# Predictions of a model fitted to DFT for materials that may not exist

With ML-r2SCAN on a learned potential's paths, we obtain for Y migration by the vacancy mechanism in LaYTeO6 in P-31c (charge: 3, path: the easiest) a diffusion energy barrier of 2.52 eV. With ML-r2SCAN on a learned potential's paths, we obtain for Znᵢ migration in Sc₂SnZn₃ in Fmmm (path: the easiest) a diffusion energy barrier of 0.31 eV. Calculations on Znᵢ migration in Sb₂Sr₂Zn in Ibam (ion charge: 2, path: the easiest) with ML-r2SCAN+rVV10 on a learned potential's paths yield a diffusion energy barrier of 0.72 eV. With ML-HSE06 on a learned potential's paths, we obtain for Niᵢ migration in nickelous bromide in R-3m (ion charge: 2, path: the easiest) a diffusion energy barrier of 1.08 eV. With ML-r2SCAN on a learned potential's paths, we obtain for calcium vacancy migration in Ca₃GeO in Pm-3m (ion charge: 2, path: the easiest) a diffusion energy barrier of 0.66 eV. Calculations on manganese vacancy migration in manganous fluoride in P4₂/mnm (ion charge: 2, path: the easiest) with ML-r2SCAN on a learned potential's paths yield a diffusion energy barrier of 0.80 eV. Calculations on Y migration by the vacancy mechanism in Y2S3 in Pnma (charge: 3, path: the easiest) with ML-r2SCAN+rVV10 on a learned potential's paths yield a diffusion energy barrier of 1.50 eV. With ML-r2SCAN on a learned potential's paths, we obtain for cadmium vacancy migration in Cd₆Gd₇O₁₆ in I-43d (path: the easiest) a diffusion energy barrier of 0.98 eV.